Within ML-r2SCAN+rVV10, a CoAl (110) (Pm-3m)/ZnO (11-20) (P63mc) junction is found to have a shortest distance across of 1.83 Å.

Within ML-r2SCAN+rVV10, Fm-3m Na2O(111) on P63/mmc MoTe2(0001), fit 2 is found to have a shortest distance across of 3.17 Å.